Within ML-r2SCAN+rVV10, a neutral oxygen vacancy in AsO2 (C2, #5) (O-rich regime) is found to have a formation energy of 1.86 eV.

A neutral cobalt vacancy in Ga4Co4TeS (Pm, #6) (Co-rich regime) was studied in ML-r²SCAN, where its formation energy equals 0.34 eV.

A neutral selenium vacancy in Sc4Se7 (Pc, #7) (Se-rich regime) was studied in ML-r²SCAN, where its formation energy equals 0.54 eV.

A neutral indium vacancy in MgIrIn (Pmmm, #47) (In-rich regime) was studied in ML-r²SCAN, where its formation energy equals 2.29 eV.

A neutral nickel vacancy in YNi3S4 (Pm-3n, #223) (Ni-rich regime) was studied in ML-r²SCAN, where its formation energy equals 0.57 eV.

Within ML-r²SCAN, a neutral Pt vacancy in La10Zn4CuPt (Fmm2) (Pt-rich) is found to have a formation energy of 3.23 eV.

Within ML-r²SCAN, a neutral nitrogen vacancy in Sr2Fe2Ge2N (C2/m, #12) (N-rich regime) is found to have a formation energy of 2.68 eV.

A neutral oxygen vacancy in Li5CaVSiO8 (P-42m, #111) (O-rich regime) was studied in ML-r²SCAN, where its formation energy equals 5.66 eV.

A neutral sulfur vacancy in SnS2 (R3m, #160) (S-rich regime) was studied in ML-r2SCAN+rVV10, where its formation energy equals 1.95 eV.

A neutral bismuth vacancy in Ac7SiGeBi7S10 (P4/mbm, #127) (Bi-rich regime) was studied in ML-r²SCAN, where its formation energy equals 0.25 eV.

A neutral oxygen vacancy in Ag16Ta9Nb6WO48 (C2, #5) (O-rich regime) was studied in ML-r²SCAN, where its formation energy equals 3.36 eV.

A neutral Al vacancy in UPt5Al2 (I4/mmm) (Al-rich) was studied in ML-r²SCAN, where its formation energy equals 2.13 eV.